Estimates, from a fitted model

# ML-estimated band gap [electron volts]; ML-estimated thermal conductivity λ [W/m·K]
Cd0.75Pb0.25S (Fm-3m), 1.84 1.24
PrMnO2.95S0.05, 1.27 2.75
As3 Ge1 In5 Te1, 0.42 3.02
Ca2ZnAg2(SO)2, 2.39 1.59
Cd2 In2 Se5, 1.75 1.51
Ag1 Sc1 Se3 Sr1, 1.77 1.06
Fe0.25Ga2GePb0.75Se6, 1.81 0.83
Na1 Sb9 Se8 Te6, 0.62 0.64